Surrogate-model predictions for real and hypothetical materials.

Within ML-r²SCAN+rVV10, the Ca-terminated CaZrO₃ (010)/Li (110) interface (remark: this method failed a lab check) is found to have a work of separation (WoS) of 1.0 J/m2.
the LaInO₃ (001)/Ti (0001) interface was studied in ML-r²SCAN+rVV10 (remark: this method failed a lab check), where its work of separation (WoS) equals 4.0 J/m2.
Within ML-r²SCAN+rVV10, the CaO (001)/Na (110) interface (remark: this method failed a lab check) is found to have a work of separation (WoS) of 0.3 J/m2.
Within ML-r²SCAN+rVV10, the B-terminated ReB₂ (0001)/TiN (001) interface (remark: this method failed a lab check) is found to have a work of separation (WoS) of 1.8 J/m2.
Within ML-r²SCAN+rVV10, the YVO₄ (110)/Mo (110) interface (remark: this method failed a lab check) is found to have a work of separation (WoS) of 1.7 J/m2.
the Ni₂B (112)/AgMg (110) interface was studied in ML-r²SCAN+rVV10 (remark: this method failed a lab check), where its work of separation (WoS) equals 2.9 J/m2.
the RhSi (001)/Ag (001) interface was studied in ML-r²SCAN+rVV10 (remark: this method failed a lab check), where its work of separation (WoS) equals 2.1 J/m2.
Within ML-r²SCAN+rVV10, the BaSO₄ (100)/Re (0001) interface (remark: this method failed a lab check) is found to have a work of separation (WoS) of 0.7 J/m2.
La(001) on NaTaO3(120) (orthorhombic perovskite structure) was studied in ML-r²SCAN+rVV10 (remark: this method failed a lab check), where its work of separation (WoS) equals 1.7 J/m2.
Cu(001) on HfSiO4(100) (zircon structure) was studied in ML-r²SCAN+rVV10 (remark: this method failed a lab check), where its work of separation (WoS) equals 0.9 J/m2.
the B-terminated TiB₂ (0001)/Nb (110) interface was studied in ML-r²SCAN+rVV10 (remark: this method failed a lab check), where its work of separation (WoS) equals 6.4 J/m2.
Within ML-r²SCAN+rVV10, Na(110) on ZrC(110) (rock salt structure) (remark: this method failed a lab check) is found to have a work of separation (WoS) of 1.5 J/m2.
Within ML-r²SCAN+rVV10, Pt(111) on TaN(001) (rock salt structure) (remark: this method failed a lab check) is found to have a work of separation (WoS) of 4.2 J/m2.
Within ML-r²SCAN+rVV10, the Pd-terminated PdCoO₂ (0001)/Ce (001) interface (remark: this method failed a lab check) is found to have a work of separation (WoS) of 5.4 J/m2.
Within ML-r²SCAN+rVV10, NiAl(110) on B-ended Ta2B(001) (CuAl2 structure) (remark: this method failed a lab check) is found to have a work of separation (WoS) of 3.8 J/m2.
the YOF (0001)/Fe (110) interface was studied in ML-r²SCAN+rVV10 (remark: this method failed a lab check), where its work of separation (WoS) equals 0.6 J/m2.
the N-terminated MoN (112̄0)/Ir (111) interface was studied in ML-r²SCAN+rVV10 (remark: this method failed a lab check), where its work of separation (WoS) equals 2.4 J/m2.
Within ML-r²SCAN+rVV10, the Li-terminated LiAlO₂ (101)/Pb (111) interface (remark: this method failed a lab check) is found to have a work of separation (WoS) of 0.4 J/m2.
Sn(100) on CoSi(110) (FeSi structure) was studied in ML-r²SCAN+rVV10 (remark: this method failed a lab check), where its work of separation (WoS) equals 1.6 J/m2.
Within ML-r²SCAN+rVV10, the N-terminated Ta₂N (0001)/Pd (111) interface (remark: this method failed a lab check) is found to have a work of separation (WoS) of 2.3 J/m2.
the Si₂N₂O (010)/Pt (111) interface was studied in ML-r²SCAN+rVV10 (remark: this method failed a lab check), where its work of separation (WoS) equals 2.2 J/m2.
Within ML-r²SCAN+rVV10, the BaO-terminated BaZrO₃ (001)/TiAl (101) interface (remark: this method failed a lab check) is found to have a work of separation (WoS) of 1.0 J/m2.
Na(110) on YF3(010) (β-YF3 structure) was studied in ML-r²SCAN+rVV10 (remark: this method failed a lab check), where its work of separation (WoS) equals 0.3 J/m2.
the Mo₂B (101)/Pt (001) interface was studied in ML-r²SCAN+rVV10 (remark: this method failed a lab check), where its work of separation (WoS) equals 5.3 J/m2.